crystal & functional & remark & ideal work of separation (W_sep) [J/m^2] \\
\hline
film of Pm-3m LaCd (111) on R-3m BaSiF6 (10-10) & ML-r2SCAN+rVV10 & this method failed a lab check & 0.5 \\
film of P42/mnm IrO2 (110) on P4/mmm TiAl (110) & ML-r2SCAN+rVV10 & this method failed a lab check & 4.7 \\
film of Pm-3m TlCl (110) on F-43m TiPtSn (100), fit 2 & ML-r2SCAN+rVV10 & this method failed a lab check & 1.0 \\
Fd-3m MgRh2O4(110) on I-42d MgSiAs2(100) & ML-r2SCAN+rVV10 & this method failed a lab check & 3.0 \\
film of Imma Zn2SnO4 (010) [spinel (110)] on R3c Ag3AsS3 (11-20) & ML-r2SCAN+rVV10 & this method failed a lab check & 1.1 \\
film of P-3m1 BaMg2P2 (10-11) on P213 CoSi (100) & ML-r2SCAN+rVV10 & this method failed a lab check & 1.5 \\
film of Fm-3m PtSn2 (110) on P6/mmm LaZn5 (10-10) & ML-r2SCAN+rVV10 & this method failed a lab check & 2.0 \\
film of Pm-3m LaMg (100) on R-3m Sb (0001) & ML-r2SCAN+rVV10 & this method failed a lab check & 2.1 \\
film of P6/mmm TiB2 (0001) on R-3c Ga2O3 (0001) & ML-r2SCAN+rVV10 & this method failed a lab check & 3.0 \\
film of Pbcn Mo2C (010) on Pm-3m BaSnO3 (110) & ML-r2SCAN+rVV10 & this method failed a lab check & 2.8 \\
film of I41/amd Sn (101) on F-43m CdS (111)B, fit 2 & ML-r2SCAN+rVV10 & this method failed a lab check & 0.8 \\
film of Pnnm OsSb2 (110) on R-3m Sr2NI (0001) & ML-r2SCAN+rVV10 & this method failed a lab check & 0.3 \\